Estimates, from a fitted model

Columns: ML-estimated linear thermal expansion coefficient [10⁻⁶/K]; ML-estimated Debye temperature [kelvin]; ML-estimated enthalpy of formation [eV per atom]; ML-estimated highest Γ-point phonon frequency [cm⁻¹]
Na2Ag2Sb2WS8: 19.5, 190, -0.56, 410
Co0.96Mn0.04S: 12.5, 380, -0.50, 360
La2RhC: 9.2, 200, -0.50, 510
Eu2HoO4Cl: 10.2, 310, -3.5, 550
H4P2O7: 27.7, 380, -1.8, 2800
Mg0.7Zn0.3Ag0.95Sb: 20.2, 210, -0.22, 200
Ca4.8Nd0.2P3O12F: 12.7, 550, -3.4, 1100
Y4Mg: 12.2, 240, -0.07, 180
K2C4O9: 34.8, 330, -1.7, 1700
TlLaF4: 21.3, 230, -3.5, 370
Sc4Ti3S12: 13.6, 370, -1.8, 400
HgSe2H2O8: 20.4, 210, -0.77, 1800
Sm9V2Ga3Fe3O26: 8.8, 450, -3.0, 720
LiAlS2: 9.0, 420, -1.5, 470
Mn8Br3O10: 11.3, 320, -1.8, 720
Pnma CoMnO4Si: 9.6, 540, -2.3, 960
Mo0.8V0.2: 6.1, 450, -0.09, 280
Mo6Si2B: 7.5, 520, -0.37, 550
Cu6Ge5: 16.9, 330, -0.02, 260
NaZr2YO6: 9.1, 550, -3.5, 780
CrTeBiS6: 12.8, 220, -0.35, 410
Be13Bi: 10.2, 730, 0.02, 830
OSSi: 9.4, 380, -2.0, 1000
TlNOF4: 35.0, 140, -1.1, 1400
Dy6ReO12: 8.3, 400, -3.5, 750
AuAl: 15.4, 250, -0.41, 300
SbCl: 32.7, 150, -0.55, 230
O0.86V0.14: 25.4, 290, -1.0, 1200
Pbcn Hf3SnS8: 9.4, 240, -1.4, 370
Cs3SbTe4: 34.4, 99, -0.8, 190
Pnma SnAsFO4: 7.2, 380, -1.8, 1000
Sb0.1N0.9: 28.3, 200, 0.79, 2400